Estimates for ideal, clean interfaces

Calculations on cubic Rb$_2$SnCl$_6$(110) with a ζ-Fe2N-type V$_2$C(110) overlayer with ML-estimated r2SCAN+rVV10 (remark: this method failed a lab check: work of separation) yield a work of separation of 1.84 J/m².
Calculations on cubic PbS(100) with a tetragonal Cu$_2$ZnSnSe$_4$(100) overlayer with ML-estimated r2SCAN+rVV10 yield a work of separation of 0.38 J/m².
With ML-estimated r2SCAN+rVV10, we obtain for Fdd2 Y3Ge5(001) on Fm-3m TbAs(100) a work of separation of 1.19 J/m².
Calculations on orthorhombic Ca$_3$GeO(121) with a tetragonal Y$_2$BiO$_2$(101) overlayer with ML-estimated r2SCAN+rVV10 (remark: this method failed a lab check: work of separation) yield a work of separation of 1.51 J/m².
With ML-estimated r2SCAN+rVV10, we obtain for CsCl-type TiTc(100) with a tetragonal FePt(001) overlayer a work of separation of 4.99 J/m².
Calculations on P63/m Nb3S4(10-10) on P21/m TiS3(001) with ML-estimated r2SCAN+rVV10 (remark: this method failed a lab check: work of separation) yield a work of separation of 1.27 J/m².
With ML-estimated r2SCAN+rVV10, we obtain for Pbcn CaNb2O6(100) on P63mc ZnO(11-20) a work of separation of 1.28 J/m².
With ML-estimated r2SCAN+rVV10, we obtain for P63/mmc V2GaC(0001) on P41212 SiO2(101) (remark: this method failed a lab check: work of separation) a work of separation of 3.18 J/m².